Properties predicted by machine learning for known or invented materials (not calculations):

| Compound | Symmetry | Case | Functional | γ_surf [J/m²] |
|---|---|---|---|---|
| Au₆Pt₃Pd₁₂Al₂Nb₄(0001) surface | No. 164 | - | ML-PBEsol | 0.89 |
| Ti₃PbO₇(010) surface | No. 5 | - | ML-r2SCAN | 0.86 |
| Au₂Pd₂Bi(0001) surface | No. 194 | - | ML-r²SCAN+rVV10 | 1.08 |
| Zr₂SeS₅(013) surface | No. 6 | - | ML-r2SCAN | 0.26 |
| Pt₈TaY₃(10-17) surface | No. 160 | - | ML-r2SCAN | 1.64 |
| ScKS₄(001) surface | No. 125 | - | ML-r²SCAN+rVV10 | 0.50 |
| AlPdZn(001) surface | No. 99 | - | ML-r2SCAN | 1.14 |
| Zn4In2P3I5 | Cmm2 | (110) surface | ML-r²SCAN+rVV10 | 0.42 |
| NiRh2Se4 | Fd-3m | (100) surface | ML-r2SCAN | 0.75 |
| Zn₄Mg₃Ba₂(201) surface | No. 64 | - | ML-r2SCAN | 0.63 |
| AgAc₄LiO₈(131) surface | No. 65 | - | ML-r²SCAN+rVV10 | 1.12 |
| ZnBr2 | P42/mnm | (211) surface | ML-r2SCAN | 0.10 |
| SrKAs(210) surface | No. 62 | - | ML-r2SCAN | 0.47 |
| Li₄I₃Br(001) surface | No. 6 | - | ML-r2SCAN | 0.12 |
| Ga₂U₂Ba₂Rb₄Te₃Se₈(001) surface | No. 10 | - | ML-r²SCAN+rVV10 | 0.31 |
| SnFe₆ZnLa₂Ge₃(0001) surface | No. 187 | - | ML-r2SCAN | 1.34 |